Approximate values: calculated results with some random noise added.

Note on Mo Σ3(111) with substitutional O at one expanded GB site in a cell of 2 times the boundary area: segregation energy per defect with approximate r²SCAN (VASP, on a learned potential's structure, cutoff ev: 450, mesh ang: 32, semicore: True) is about -2.3 eV.
The upper bound on the migration barrier (in all three dimensions) that approximate r²SCAN assigns to vacancy-assisted diffusion of substitutional tin on aluminum sites in θ-alumina (doubly negative) (remark: The r2SCAN search in the smaller supercell gave a path whose top lies 0.3 eV above this path's highest saddle in that same cell) is about 3.91 eV.
Result for Bi in place of As or P at the interface of In0.5Ga0.5As on InP(001) (0.72×10¹⁴ per cm²), approximate r²SCAN level, segregation energy (from the interior of InP): about -0.1 eV.
The approximate HSE result for the transition level below conduction band (+1/0) of the complex formed by substitutional fluorine on the oxygen site and substitutional zinc on the indium site in bixbyite indium oxide (#206) is about 2.67 eV.
Within approximate r²SCAN with hybrid band edges, the electron barrier for an AlGaAs2 channel with a Sc0.6Al0.4O1.5 dielectric (remark: a learned potential made the glass; this method failed its lab check) comes to about 1.70 eV.
For a CaFI/ZrNI van der Waals heterostructure (remark: this method failed a lab check: barrier for holes), the hole barrier from the lower sheet into the upper at the approximate r²SCAN+rVV10 with HSE06 band edges level of theory is 1.7 eV.
For the valence offset (film less substrate) of the ferroelectric orthorhombic HfO2(110)/AlGaAs2(100) [zincblende (110)] heterojunction, approximate r²SCAN+rVV10 with HSE06 band edges yields -3.24 eV.
At the approximate r²SCAN+rVV10 with HSE06 band edges level, the hole barrier from the lower sheet into the upper for GeH on MoTeS (remark: unreliable, as it has next to no gap; this method failed a lab check: barrier for holes) is -0.8 eV.
Within approximate r²SCAN, the transition level above valence band (-1/-3) for the complex formed by substitutional gallium on the silicon site and oxygen at an interstitial site in 4H-silicon carbide (#186) comes to about 3.04 eV.
The segregation energy (from the interior of Si) for the oxygen interstitial defect at the interface formed by Si0.5Ge0.5 on the (110) face of silicon (1.19×10¹⁴ cm⁻²) (remark: the alloy is an ordered stand-in), according to approximate HSE, is -0.26 eV.
For vacancy-assisted diffusion of substitutional vanadium on iridium sites in fcc iridium, the approximate r²SCAN solute-vacancy binding energy (positive if they attract) is about -0.21 eV.
Property: migration barrier (in all three dimensions); system: vacancy-assisted diffusion of substitutional aluminum on carbon sites in diamond-cubic carbon (doubly negative, unpaired electrons: 1) (remark: The r2SCAN search in the smaller supercell gave a path whose top lies 0.2 eV above this path's highest saddle in that same cell); approximate HSE value: 7.20 eV.
Approximate r²SCAN puts the migration barrier (in all three dimensions) for vacancy-assisted diffusion of substitutional vanadium on cobalt sites in hcp cobalt at 0.79 eV.
Density functional theory with approximate HSE puts the metastable transition level above valence band (-1/-2) for the complex formed by substitutional nitrogen on the oxygen site and substitutional scandium on the hafnium site in ferroelectric orthorhombic hafnium oxide at about 2.44 eV.
